# Values estimated by a neural network (not calculations)

* ReTl₂O₅ (space group I-4m2, No. 119), V_O: ML-HSE06 (remark: further charges may be stable) transition level above valence band (+1/0) 1.5 eV
* GaAgSiS₄ (space group I-4, No. 82), Ni_Ga: ML-DD-RSH-CAM (remark: further charges may be stable) transition level above valence band (+1/0) 0.1 eV